# Predictions of a model fitted to DFT for real and hypothetical materials

Zn4O(AsO4)2 [#14], at T = 300 K
functional: ML-r2SCAN
lattice thermal conductivity without isotope scattering: 1.65 W/(m K)

Fm-3m Al(100) on Pnma CaZrO3(010)
functional: ML-r²SCAN+rVV10 with HSE06 band edges
remark: this method failed a lab check
Schottky barrier Φn: 1.25 eV

NbPtBe [#62]
functional: ML-r2SCAN
formation enthalpy: -0.66 eV per atom

Sr6CBi2 [#225]
functional: ML-r²SCAN, quasi-harmonic to first order
average linear CTE at room temperature (r2SCAN): 18.5 10⁻⁶/K

C12H6O4·2H2O [P-1]
functional: ML-r²SCAN+rVV10
predicted VBM–CBM gap: 2.77 eV

As24H26Cl2CoN4O16 [#2]
functional: ML-r²SCAN+rVV10
formation enthalpy: -0.58 eV per atom

Be4Pd2Se5S [#4]
functional: ML-r2SCAN
r2SCAN high-frequency relative permittivity: 8.5

Cs2PdTeO6 [P63]
functional: ML-r2SCAN
r2SCAN high-frequency relative permittivity: 3.85

Tl2P2O7 [#12]
functional: ML-r2SCAN
hole effective mass: 1.72 m0

inverse perovskite Ti3InN, paired In-on-Ti and Ti-on-In antisites, charge: 0
functional: ML-r2SCAN
ΔE for site exchange of a nearby atom pair: 3.19 eV

B5H4O3 [#14]
functional: ML-r²SCAN+rVV10
elastic shear modulus: 8.0 GPa

Ti3AuC2 [#57]
functional: ML-r2SCAN
predicted VBM–CBM gap: 0.00 eV